Rough figures, taken from calculations and perturbed at random

formula	symmetry	system	functional	remark	result
α-quartz SiO2	-	complex of aluminum in place of one silicon atom and magnesium replacing a silicon atom	approximate HSE06	the host may rearrange around Al_Si–Mg_Si(0)	0/-1 level, VBM-referenced 2.5 eV
germanium	-	F atom at an interstitial site with charge -1	approximate r2SCAN	-	migration enthalpy (in all three dimensions) 1.17 eV
4H-SiC	-	nearest-neighbor pair of an O atom at an interstitial site and As on the Si site	approximate HSE06	-	pair binding energy for a Fermi level at the valence band's top -0.68 eV
zinc-blende GaAs	-	As on Ga's site next to Mg on Ga's site	approximate HSE06	-	binding energy of the -1 complex 0.24 eV
AlN	-	mobile interstitial Mn with charge +1, wurtzite	approximate r2SCAN	The lowest form's or the saddle's largest moves, in the smaller cell and then in HSE06, add up to over 0.8 Å, so HSE06's value is less sure; At the highest saddle the closed shell isn't the lowest electronic state; If the spin changes on the way, to 4 unpaired electrons, the barrier in r2SCAN could be as low as 0.92 eV; If the spin changes on the way, to 4 unpaired electrons, the barrier in HSE06 could be as low as 0.72 eV; If the spin changes on the way, to 2 unpaired electrons, the barrier in r2SCAN in the smaller cell could be as low as 1.69 eV	long-range migration barrier (within the (0 0 1) plane) 2.87 eV
tetragonal SrTiO3	-	Al_Ti substitution paired with a missing O atom	approximate HSE06	sensitive to the host's soft mode; the perfect host can distort, which the reference lacks	thermodynamic charge transition level (+2/+1) from the valence band 0.37 eV
wurtzite GaN	P63mc	O at a N site paired with interstitial F	approximate HSE06	O_N–F_i(+2) can rearrange into a lower defect; F_i can rearrange into a lower defect	binding energy associated with O_N(+1) + F_i(+1) → O_N–F_i(+2) -0.4 eV
α-Al2O3	-	Cl_O-Zr_Al complex	approximate HSE06	Cl_O–Zr_Al(-2) has rearranged away from the named sites; the host may rearrange around Cl_O–Zr_Al(-2); some electrons of Cl_O–Zr_Al(-3) may be the host's own	transition level below conduction band (-2/-3) 0.39 eV
quartz-type GeO2	-	nearest-neighbor pair of a H atom at an interstitial site and P in place of one Ge atom	approximate HSE06	the host may rearrange around P_Ge–H_i(0)	+2/0 level relative to the VBM 3.7 eV
hexagonal La2O3	P-3m1	Si occupying one La site paired with the O monovacancy at nearest-neighbour distance	approximate HSE06	the host may rearrange around Si_La–v_O(-3)	energy lowering upon pairing, Si_La(-1) + v_O(-2) → Si_La–v_O(-3) 1.53 eV
orthorhombic Si2N2O	-	one P atom in place of a host Si atom in the first coordination shell of C substituting for N	approximate HSE06	-	binding energy (attraction positive) for C_N(-1) + P_Si(-1) → C_N–P_Si(-2) -0.18 eV
BN	-	interstitial K atom carrying total charge +1, hexagonal	approximate HSE06	-	diffusion barrier (within the (0 0 1) plane) 0.82 eV
baddeleyite-type HfO2	-	complex of tin at a hafnium site and a tungsten atom occupying a hafnium site	approximate HSE06	-	energy lowering upon pairing, Sn_Hf(0) + W_Hf(+2) → Sn_Hf–W_Hf(+2) -0.12 eV
bulk 2H-MoS2	-	substitutional C on the S site with N substituting for S as its nearest neighbour	approximate HSE06	-	complex binding energy for total charge -1 1.01 eV
Si	Fd-3m	bismuth hopping via vacancies, diamond-cubic, on Si's site, paired with a vacancy of Si, charge +1	approximate r2SCAN	r2SCAN's barrier changed by -0.30 eV from the smaller supercell to the larger, so it may not be converged in the cell's size; In r2SCAN, at the lowest form, the triplet lies only +0.11 eV from the closed shell before it relaxes, and it has a path only in the smaller cell	migration barrier (in all three dimensions) 1.66 eV
beta-Si3N4	-	single C atom replacing Si directly beside a single O atom replacing N	approximate HSE06	some electrons of C_Si–O_N(-3) may be the host's own	-2/-3 ionization level above the VBM 4.72 eV
MgO	-	Sb interstitial, q = -1, rock-salt	approximate HSE06	-	migration energy (in all three dimensions) 0.69 eV
InGaZnO4	P2/m	Al occupying one Zn site and Li substituting for Zn on neighbouring sites, an ordered alloy	approximate HSE06	-	ε(+1/0) − E_V 0.25 eV
wurtzite ZnO	-	first-neighbour pair formed by a single Mg atom replacing Zn and an interstitial H atom	approximate HSE06	-	stabilization energy of the pair in Mg_Zn(0) + H_i(+1) → Mg_Zn–H_i(+1) 0.33 eV
cubic BAs	-	As_B-V_B pair	approximate HSE06	-	binding energy of the pair in charge state -1 2.04 eV
bixbyite In2O3	-	Mo on In's site next to a vacancy of In	approximate HSE06	the host may rearrange around Mo_In–v_In(+3)	transition level above valence band (+3/0) 1.23 eV
CaF2	Fm-3m	Na_Ca-O_F complex	approximate HSE06	the host may rearrange around Na_Ca–O_F(0); the host may rearrange around O_F(+1)	complex binding energy for total charge 0 1.24 eV
rutile SnO2	-	Al_Sn-In_Sn pair	approximate HSE06	Al_Sn–In_Sn(+2) can rearrange into a lower defect; the host may rearrange around Al_Sn–In_Sn(+2)	binding energy of the +2 complex 0.98 eV
bulk 2H-WS2	-	Re on W's site next to a vacancy of S	approximate HSE06	the donor level of Re_W is probably too deep	binding energy evaluated at the conduction band's bottom 0.88 eV
ZrSiO4	I41/amd	N on O's site next to P on Si's site	approximate HSE06	-	binding energy (positive if they attract) (Fermi level at mid-gap) 0.92 eV
monoclinic ZrO2	-	Ge_Zr-Nb_Zr pair	approximate HSE06	-	location of ε(+1/-1) above the valence band edge 3.78 eV
ZnS	F-43m	vacancy-mediated tin diffusion, zinc-blende, on Zn's site, paired with a vacancy of Zn, charge 0	approximate r2SCAN	-	long-range migration barrier (in all three dimensions) 1.02 eV
diamond	-	complex of N at a C site and P substituting for C	approximate HSE06	-	binding energy (positive if they attract) (N_C(+1) + P_C(+1) → N_C–P_C(+2)) -0.95 eV
β-Ga2O3	-	S on the O sublattice and S on the O sublattice on neighbouring sites	approximate HSE06	-	fixed-charge binding energy for S_O(0) + S_O(+2) → S_O–S_O(+2) 0.93 eV
zinc-blende CdTe	-	complex of Na at a Cd site and the Te vacancy	approximate HSE06	-	energy lowering upon pairing, Na_Cd(-1) + v_Te(0) → Na_Cd–v_Te(-1) 0.65 eV
bixbyite Sc2O3	-	Ta interstitial carrying total charge +5	approximate r2SCAN	r2SCAN's barrier changed by -0.33 eV from the smaller supercell to the larger, so it may not be converged in the cell's size	hopping barrier for long-range diffusion (in all three dimensions) 3.32 eV
zinc-blende AlAs	-	nearest-neighbour configuration of the H interstitial and interstitial H	approximate HSE06	-	binding energy (attraction positive) for H_i(-1) + H_i(+1) → H_i–H_i(0) 2.36 eV